All results below come from a machine-learned surrogate that estimates what the named method would give; none is a calculation or measurement. Some random noise has been added.

For the Au(111)/RuO2(101) (rutile structure) boundary decorated with 7.2 atoms/nm² of Cl (remark: this method has passed no lab check, and failed one on pairs that react), the surrogate r2SCAN+rVV10 relaxed film-substrate work of separation is 1.0 J/m².
With exchange and correlation described by surrogate HSE06, the neutral-state binding energy for the 1NN complex of one Hf atom in an interstitial position with a single Ba atom replacing Ge in germanium is 2.8 eV.
Checked the surrogate r2SCAN dopant segregation energy (best interface site relative to the semiconductor interior, negative if the interface is preferred) for YCu5 on Si(001) with As on the Si sublattice at the interface (remark: an idealized interface) and got about -1.04 eV.
With exchange and correlation described by surrogate r2SCAN, the dopant segregation energy for one B atom in an interstitial position at the interface between amorphous Al0.5Ca0.5O0.91N0.23 and Si3Ge(001) (remark: an idealized interface; a learned potential made the glass) is -3.7 eV.
When ScGe on Si(110) with an extra Sc atom between lattice sites at the interface (remark: an idealized interface) is treated with surrogate r2SCAN, the segregation energy (dopant energy at the best interface site minus that inside the semiconductor) is -2.70 eV.
With the surrogate HSE06 functional, the binding energy for one Se atom in place of a host S atom adjacent to a single Au interstitial in MoS2 (P63/mmc) (remark: all defects neutral) works out to -0.3 eV.
We consider one W atom in an interstitial position as a nearest neighbour of one La atom in place of a host Hf atom in hafnon, HfSiO4, for which the surrogate HSE06 binding energy (separated minus paired, all defects neutral) is about 6.3 eV.
We report the surrogate r2SCAN minimum segregation energy (interface minus semiconductor interior, at the most favourable site) for the B interstitial placed at the Sr5Si3 (relaxed from COD 8101453)-on-SiGe(001) interface (remark: an idealized interface) as -2.3 eV.
For a single Zr interstitial placed at the TiAl (L10)-on-SiGe(110) interface (remark: an idealized interface), the surrogate r2SCAN bulk-to-interface transfer energy (dopant energy at the best interface site minus that in the semiconductor) is -3.4 eV.
Question: For Al3Sc(111) on Sn-ended Zr2SnC(0001) (211 MAX structure) with S at an areal density of 6.3 nm^-2 between them (remark: this method has passed no lab check, and failed one on pairs that react), what is the work of separation after relaxation in surrogate r2SCAN+rVV10? Answer: 0.7 J/m2.
With the surrogate r2SCAN functional, the separation energy per unit area (after relaxation, impurity kept on the side that minimizes the energy) for the Ag(001)/quartz-type SiO2(0001) interface after the addition of F at 1.08 monolayer coverage (remark: not checked against measurements) works out to 0.1 J/m².
Using surrogate HSE06, we find that the defect-pair binding energy (all species neutral, positive for attraction) for a defect pair in SiGe (F-43m) with one vanadium atom in place of a host Ge atom next to Li substituting for Si is 2.40 eV.
The surrogate HSE06 result for the binding energy (cost of moving the two defects far apart, all species neutral) of the nearest-neighbour pair of substitutional Cu on the Si site and Nb occupying one Si site in SiGe, ordered as zinc blende (the real alloy is random) is 1.1 eV.
Within surrogate r2SCAN, the relaxed work of separation (impurity left on the energetically preferred surface) for an overlayer of In(101) on HfSiO4(101) (zircon structure) with Cl at an areal density of 10.3 nm^-2 at the buried interface (remark: not checked against measurements) comes to 0.6 J/m².
We consider one Hf atom in place of a host Zn atom as a nearest neighbour of H at a site normally held by Te in zinc-blende ZnTe (remark: all defects neutral), for which the surrogate HSE06 pairwise binding energy is about 1.6 eV.
Using surrogate HSE06, we find that the neutral complex binding energy for the first-neighbour pair formed by the Pd_i defect and a single O interstitial in polar orthorhombic HfO2 is 2.7 eV.
The interstitial-to-cluster binding energy obtained with surrogate HSE06 for a single Ni interstitial bound to a monovacancy with one In substituted in its first shell in germanium (remark: all defects neutral) is 2.6 eV.
